Estimated by a model fitted to DFT

| Compound | Theory | Remark | Result |
|---|---|---|---|
| NbN(10-10) (P-6m2) grown on TiAl(101) (P4/mmm) | estimated r2SCAN+rVV10 | - | interface separation energy 3.25 J m-2 |
| HfTe2(0001) (P-3m1) grown on Nb3Se4(11-20) (P63/m) | estimated r2SCAN+rVV10 | - | interface separation energy 0.26 J m-2 |
| YSi2(10-11) (P6/mmm) grown on RbLuS2(0001) (R-3m) | estimated r2SCAN+rVV10 | this method failed a lab check: work of separation | interface separation energy 0.27 J m-2 |
| AuSn(10-10) (P63/mmc) grown on Ac2O3(0001) (P-3m1) | estimated r2SCAN+rVV10 | this method failed a lab check: work of separation | interface separation energy 0.85 J m-2 |
| NbRh3(110) (Pm-3m) grown on Mo(110) (Im-3m) | estimated r2SCAN+rVV10 | - | interface separation energy 5.04 J m-2 |
| ThNi2(10-11) (P6/mmm) grown on KZnF3(100) (Pm-3m) | estimated r2SCAN+rVV10 | this method failed a lab check: work of separation | interface separation energy 2.06 J m-2 |
| Li(110) (Im-3m) grown on Nb3Si2(110) (P4/mbm) | estimated r2SCAN+rVV10 | - | interface separation energy 2.34 J m-2 |
| MgAu(110) (Pm-3m) grown on SiS2(110) (Ibam) | estimated r2SCAN+rVV10 | this method failed a lab check: work of separation | interface separation energy 0.28 J m-2 |
| Ta2N(10-10) (P-31m) grown on Mn5Ge3(10-10) (P63/mcm) | estimated r2SCAN+rVV10 | - | interface separation energy 3.06 J m-2 |
| Ca3Ti2O7(100) (Cmc21) grown on BaZnOS(010) (Cmcm) | estimated r2SCAN+rVV10 | - | interface separation energy 0.4 J m-2 |
| P42/mnm RuO2(110) on P4132 Ta3Al2C(100) | estimated r2SCAN+rVV10 | - | interface separation energy 4.4 J m-2 |
| P63/mmc Co(0001) on Pbcn FeAl3Si2(001) | estimated r2SCAN+rVV10 | - | interface separation energy 3.71 J m-2 |
| Ba2ZnN2(110) (I4/mmm) grown on CdSiAs2(101) (I-42d) | estimated r2SCAN+rVV10 | - | interface separation energy 0.73 J m-2 |
| I4/mcm W5Si3(110) on Pm-3m ScAl3(110) | estimated r2SCAN+rVV10 | - | interface separation energy 3.19 J m-2 |
| Bi2Ru2O7(111) (Fd-3m) grown on HfO2(111) (Fm-3m) | estimated r2SCAN+rVV10 | this method failed a lab check: work of separation | interface separation energy 2.1 J m-2 |
| Ga(100) (Cmce) grown on Ti5Si3(0001) (P63/mcm) | estimated r2SCAN+rVV10 | - | interface separation energy 3.19 J m-2 |
| SrCN2(01-12) (R-3m) grown on SnO2(110) (P42/mnm) | estimated r2SCAN+rVV10 | - | interface separation energy 1.11 J m-2 |
| VSi2(11−21) covered by Cd(0001) | estimated r2SCAN+rVV10 | this method has passed no lab check, and failed one on pairs that react | work of interfacial separation per unit area 1.36 J m-2 |
| KrF2(101) (I4/mmm) grown on GaP(100) (F-43m) | estimated r2SCAN+rVV10 | - | interface separation energy 3.22 J m-2 |
| R-3m GeSb2Te4(0001) on R-3 MgPSe3(0001) | estimated r2SCAN+rVV10 | - | interface separation energy 0.22 J m-2 |
| TmNiSb(110) (F-43m) grown on La3TaO7(001) (Cmcm) | estimated r2SCAN+rVV10 | - | interface separation energy 1.49 J m-2 |
| PbSe(111) (Fm-3m) grown on AlSb(111)A (F-43m) | estimated r2SCAN+rVV10 | - | interface separation energy 1.05 J m-2 |
| Al3Sc(111) on ZrSiO4(101) (zircon structure) | estimated r2SCAN+rVV10 | this method failed a lab check: a work of adhesion's change between two substrates | work of interfacial separation per unit area 1.29 J m-2 |
| anatase-type TiO2(101) covered by Hf(0001) | estimated r2SCAN+rVV10 | this method failed a lab check: a work of adhesion's change between two substrates | work of interfacial separation per unit area 2.67 J m-2 |